Predictions of a model fitted to DFT for known or invented materials

We ran ML-r2SCAN on KNaTe$_3$O$_7$ (No. 2) and found that its estimated VBM–CBM gap is 3.5 eV. When the (001) surface of Sr4Au3In (Pmm2) is calculated with ML-RPBE, the ΔE_S (RPBE) is -2.1 eV.